According to ML-r2SCAN+rVV10 with HSE06 band edges, the monoclinic ZrMo2O8(001)/cubic PbSe(100) heterointerface has a hole barrier from ZrMo2O8 into PbSe of -4.1 eV. According to ML-r2SCAN meta-GGA, Ir in dilute solid solution in hexagonal Hf [P63/mmc] has a solution energy referenced to the solute's elemental chemical potential of -0.4 eV. At the ML-r2SCAN meta-GGA level, amorphous P43N16H41 (at.%, ρ = 2.744 g/cm³) (remark: a learned potential made the glass) shows a static relative permittivity of 11. According to ML-r2SCAN+rVV10, AlGaBi8Pt2 [P2/m] has an E_form of -0.1 eV/atom. At the ML-r2SCAN meta-GGA level, a tetragonal ZrCo4Ga3(001) slab [P4/mmm] shows a WF of 4.2 eV. According to ML-r2SCAN+rVV10, amorphous (TiO2)0.652(ZrO2)0.278(Al2O3)0.07 (remark: a learned potential made the glass) has an elastic modulus (E) of 132 GPa. According to ML-r2SCAN meta-GGA, amorphous (Y2O3)0.368(In2O3)0.282(SnO2)0.291(Al2O3)0.06 (remark: a learned potential made the glass) has a static relative permittivity of 17. At the ML-HSE06 hybrid DFT level, monoclinic Y6C2Te3Se [C2/m] shows an estimated bandgap energy of 0.0 eV. At the ML-HSE06 hybrid DFT level, a N substitutional on S in monoclinic ZnP2S6 [C2/c] (remark: further charges may be stable) shows an acceptor ionization energy (0/−) of 0.5 eV. At the ML-r2SCAN meta-GGA level, Mn in dilute solid solution in body-centered cubic W shows a solution energy referenced to the solute's elemental chemical potential of 0.6 eV. At the ML-HSE06 hybrid DFT level, tetragonal CaMn2O4 [I41/amd] shows an estimated bandgap energy of 3.4 eV. At the ML-r2SCAN meta-GGA level, palladium containing dissolved zinc at 450 kelvin shows a free energy of solute segregation to grain boundaries of -0.1 eV.